Estimates, from a fitted model

# ML-estimated point of fusion [K]; ML-estimated thermal expansion coefficient [10⁻⁶/K]; ML-estimated volume per atom [Å³]; ML-estimated incompressibility [GPa]; ML-estimated enthalpy of formation from the elements [eV per atom]
Cs4 O26 S3 Se2 Ti6: 1100 13.6 15.0 56 -2.4
Co1 I3 [R$\bar{3}$, No. 148]: 580 28.7 33 15.4 -0.26
I1 In2 Li1 S3: 1100 17.1 26 28.8 -0.9
Cl6 Cs3 Ho1: 1100 32.2 38 16.2 -2.5
Bi1 Cl1 S2 Zn1: 970 14.4 23 42.1 -0.80
Al1 Sr1: 1100 19.5 32 32.3 -0.24
SOF2: 160 39.6 16.3 6.2 -1.6
Cr0.5Nb0.5C0.969: 2600 8.1 9.9 288 -0.37
Cl6 O27 Yb4: 670 21.5 13.8 35.2 -1.0
H3 Li1 Ni1: 880 21.0 6.9 73 -0.25
Cl6 Li3 Nd1: 810 31.3 21 30.2 -2.3
Ag$_{0.6}$Ge$_{0.4}$: 780 20.6 17.8 86 0.07
Cd6 Er20 Na3 Rh2: 1200 14.3 27 53 -0.30
iridium(IV) fluoride (IrF$_{4}$): 590 17.9 13.0 31.6 -1.5
O18 Rb1 S3 Sr6 Ta1: 1600 16.3 15.0 61 -2.7
H4 I1 P1: 350 27.9 17.2 10.4 -0.13